Estimated by a model fitted to DFT

ML-predicted r2SCAN+rVV10 gives cubic PrN(100) on top of cubic InAs(110) a work of separation (WoS) of 0.6 J m-2.
ML-predicted r2SCAN+rVV10 predicts that cubic GaSb(110) on top of tetragonal CuAlS$_2$(110) has a work of separation (WoS) of 0.5 J m-2.
ML-predicted r2SCAN+rVV10 gives orthorhombic Ca$_2$Sn(100) on top of rock-salt HoN(100) a work of separation (WoS) of 1 J m-2.
ML-predicted r2SCAN+rVV10 gives rhombohedral HgIn(01-12) on top of tetragonal BaO$_2$(001) (remark: this method failed a lab check: work of separation) a work of separation (WoS) of 0.6 J m-2.
ML-predicted r2SCAN+rVV10 gives tetragonal V$_5$Si$_3$(110) on top of cubic RbH(110) (remark: this method failed a lab check: work of separation) a work of separation (WoS) of 0.9 J m-2.
ML-predicted r2SCAN+rVV10 gives cubic Ba$_3$SnO(111) on top of β′-TaRu(101) a work of separation (WoS) of 2.2 J m-2.
ML-predicted r2SCAN+rVV10 gives tetragonal TiSb$_2$(110) on top of orthorhombic Sr$_2$In$_2$O$_5$(100) (remark: this method failed a lab check: work of separation) a work of separation (WoS) of 2.4 J m-2.
ML-predicted r2SCAN+rVV10 gives SiO$_2$(100) (P4$_1$2$_1$2) on top of orthorhombic antiperovskite Sr$_3$SiO(100) a work of separation (WoS) of 3.1 J m-2.